Surrogate-model predictions.

Q: What does ML-r2SCAN meta-GGA give for the a-SiO2/a-HfO2 heterostructure with a ternary oxide interlayer of 75 cation% Tb and 25 cation% Eu (remark: a learned potential made the glass; this method failed a lab check; the HfO2 is largely crystalline)?
A: The threshold shift is -0.42 V.

Task: estimate the ML-r2SCAN meta-GGA result for the a-SiO2/a-HfO2 heterostructure with a ternary oxide interlayer of 75 cation% Sc and 25 cation% Gd (remark: a learned potential made the glass; this method failed a lab check; the HfO2 is largely crystalline).
Answer: threshold shift -0.21 V

Task: estimate the ML-r2SCAN meta-GGA result for BO_x-inserted amorphous SiO2/HfO2 at a cation dose of 10.9×10¹⁴ cm⁻² (remark: a learned potential made the glass; this method failed a lab check; the HfO2 is largely crystalline).
Answer: threshold shift -0.14 V

Task: estimate the ML-r2SCAN meta-GGA result for GaO_x-inserted amorphous SiO2/HfO2 at a cation dose of 3.6×10¹⁴ cm⁻² (remark: a learned potential made the glass; this method failed a lab check; the HfO2 is largely crystalline).
Answer: threshold shift 0.13 V

Q: What does ML-r2SCAN meta-GGA give for the a-SiO2/a-HfO2 heterostructure with a ternary oxide interlayer of 75 cation% Ga and 25 cation% Tm (remark: a learned potential made the glass; this method failed a lab check; the HfO2 is largely crystalline)?
A: The threshold shift is 0.02 V.

Q: What does ML-r2SCAN meta-GGA give for amorphous SiO2/HfO2 with an oxide layer of 75% Mg and 25% Tl (remark: a learned potential made the glass; this method failed a lab check; the HfO2 is largely crystalline)?
A: The threshold shift is -0.61 V.

Q: What does ML-r2SCAN meta-GGA give for the a-SiO2/a-HfO2 heterostructure with a ternary oxide interlayer of 50 cation% P and 50 cation% Zr (remark: a learned potential made the glass; this method failed a lab check; the HfO2 is largely crystalline)?
A: The threshold shift is -0.29 V.

Task: estimate the ML-r2SCAN meta-GGA result for BO_x-inserted amorphous SiO2/HfO2 at a cation dose of 3.6×10¹⁴ cm⁻² (remark: a learned potential made the glass; this method failed a lab check; the HfO2 is largely crystalline).
Answer: threshold shift -0.14 V

Q: What does ML-r2SCAN meta-GGA give for the a-SiO2/a-HfO2 heterostructure with a ternary oxide interlayer of 50 cation% Ag and 50 cation% Ta (remark: a learned potential made the glass; this method failed a lab check; the HfO2 is largely crystalline)?
A: The threshold shift is -0.67 V.

Q: What does ML-r2SCAN meta-GGA give for the a-SiO2/a-HfO2 heterostructure with a ternary oxide interlayer of 75 cation% Ta and 25 cation% Cs (remark: a learned potential made the glass; this method failed a lab check; the HfO2 is largely crystalline)?
A: The threshold shift is -0.80 V.

Task: estimate the ML-r2SCAN meta-GGA result for amorphous SiO2/HfO2 with an oxide layer of Te, at 3.6×10¹⁴ cations/cm² (remark: a learned potential made the glass; this method failed a lab check; the HfO2 is largely crystalline).
Answer: threshold shift -0.91 V

Q: What does ML-r2SCAN meta-GGA give for the a-SiO2/a-HfO2 heterostructure with a ternary oxide interlayer of 75 cation% Gd and 25 cation% Ce (remark: a learned potential made the glass; this method failed a lab check; the HfO2 is largely crystalline)?
A: The threshold shift is -0.48 V.

Q: What does ML-r2SCAN meta-GGA give for the a-SiO2/a-HfO2 heterostructure with a ternary oxide interlayer of 50 cation% Be and 50 cation% Ra (remark: a learned potential made the glass; this method failed a lab check; the HfO2 is largely crystalline)?
A: The threshold shift is -0.67 V.

Q: What does ML-r2SCAN meta-GGA give for the a-SiO2/a-HfO2 heterostructure with a ternary oxide interlayer of 75 cation% Tb and 25 cation% B (remark: a learned potential made the glass; this method failed a lab check; the HfO2 is largely crystalline)?
A: The threshold shift is -0.33 V.

Task: estimate the ML-r2SCAN meta-GGA result for amorphous SiO2/HfO2 with an oxide layer of 75% Ba and 25% Gd (remark: a learned potential made the glass; this method failed a lab check; the HfO2 is largely crystalline).
Answer: threshold shift -1.16 V

Q: What does ML-r2SCAN meta-GGA give for the a-SiO2/a-HfO2 heterostructure with a ternary oxide interlayer of 75 cation% Zr and 25 cation% Y (remark: a learned potential made the glass; this method failed a lab check; the HfO2 is largely crystalline)?
A: The threshold shift is -0.15 V.

Task: estimate the ML-r2SCAN meta-GGA result for the a-SiO2/a-HfO2 heterostructure with a ternary oxide interlayer of 75 cation% Pb and 25 cation% Ca (remark: a learned potential made the glass; this method failed a lab check; the HfO2 is largely crystalline).
Answer: threshold shift -0.91 V

Q: What does ML-r2SCAN meta-GGA give for amorphous SiO2/HfO2 with an oxide layer of 50% Cs and 50% Po (remark: a learned potential made the glass; this method failed a lab check; the HfO2 is largely crystalline)?
A: The threshold shift is -1.61 V.

Q: What does ML-r2SCAN meta-GGA give for the a-SiO2/a-HfO2 heterostructure with a ternary oxide interlayer of 50 cation% Mo and 50 cation% Ta (remark: a learned potential made the glass; this method failed a lab check; the HfO2 is largely crystalline)?
A: The threshold shift is -0.29 V.

Q: What does ML-r2SCAN meta-GGA give for the a-SiO2/a-HfO2 heterostructure with a ternary oxide interlayer of 75 cation% Pa and 25 cation% Zr (remark: a learned potential made the glass; this method failed a lab check; the HfO2 is largely crystalline)?
A: The threshold shift is -0.16 V.

Q: What does ML-r2SCAN meta-GGA give for amorphous SiO2/HfO2 with an oxide layer of 75% Gd and 25% Nb (remark: a learned potential made the glass; this method failed a lab check; the HfO2 is largely crystalline)?
A: The threshold shift is -0.30 V.

Q: What does ML-r2SCAN meta-GGA give for amorphous SiO2/HfO2 with an oxide layer of 75% Th and 25% Ce (remark: a learned potential made the glass; this method failed a lab check; the HfO2 is largely crystalline)?
A: The threshold shift is -0.44 V.

Task: estimate the ML-r2SCAN meta-GGA result for the a-SiO2/a-HfO2 heterostructure with a ternary oxide interlayer of 75 cation% Pm and 25 cation% Dy (remark: a learned potential made the glass; this method failed a lab check; the HfO2 is largely crystalline).
Answer: threshold shift -0.51 V

Task: estimate the ML-r2SCAN meta-GGA result for amorphous SiO2/HfO2 with an oxide layer of 75% Ba and 25% Ag (remark: a learned potential made the glass; this method failed a lab check; the HfO2 is largely crystalline).
Answer: threshold shift -1.34 V

Q: What does ML-r2SCAN meta-GGA give for amorphous SiO2/HfO2 with an oxide layer of 75% Dy and 25% Eu (remark: a learned potential made the glass; this method failed a lab check; the HfO2 is largely crystalline)?
A: The threshold shift is -0.41 V.

Task: estimate the ML-r2SCAN meta-GGA result for the a-SiO2/a-HfO2 heterostructure with a ternary oxide interlayer of 50 cation% Ba and 50 cation% Mo (remark: a learned potential made the glass; this method failed a lab check; the HfO2 is largely crystalline).
Answer: threshold shift -0.85 V

Task: estimate the ML-r2SCAN meta-GGA result for amorphous SiO2/HfO2 with an oxide layer of 75% Lu and 25% Ag (remark: a learned potential made the glass; this method failed a lab check; the HfO2 is largely crystalline).
Answer: threshold shift -0.59 V

Q: What does ML-r2SCAN meta-GGA give for the a-SiO2/a-HfO2 heterostructure with a ternary oxide interlayer of 75 cation% Ba and 25 cation% Ti (remark: a learned potential made the glass; this method failed a lab check; the HfO2 is largely crystalline)?
A: The threshold shift is -1.12 V.

Q: What does ML-r2SCAN meta-GGA give for the a-SiO2/a-HfO2 heterostructure with a ternary oxide interlayer of 50 cation% Ce and 50 cation% V (remark: a learned potential made the glass; this method failed a lab check; the HfO2 is largely crystalline)?
A: The threshold shift is -0.44 V.

Q: What does ML-r2SCAN meta-GGA give for the a-SiO2/a-HfO2 heterostructure with a ternary oxide interlayer of 75 cation% Ca and 25 cation% Sn (remark: a learned potential made the glass; this method failed a lab check; the HfO2 is largely crystalline)?
A: The threshold shift is -0.69 V.

Q: What does ML-r2SCAN meta-GGA give for amorphous SiO2/HfO2 with an oxide layer of 50% Mg and 50% Zr, at 3.6×10¹⁴ cations/cm² (remark: a learned potential made the glass; this method failed a lab check; the HfO2 is largely crystalline)?
A: The threshold shift is -0.19 V.

Task: estimate the ML-r2SCAN meta-GGA result for the a-SiO2/a-HfO2 heterostructure with a ternary oxide interlayer of 50 cation% Gd and 50 cation% Th (remark: a learned potential made the glass; this method failed a lab check; the HfO2 is largely crystalline).
Answer: threshold shift -0.40 V